ML estimates (not first-principles results).

compound  symmetry  functional  interband ε2 at 5 eV
Hf4U5Pa5Mo4Ir2  P4/mmm  ML-r²SCAN  13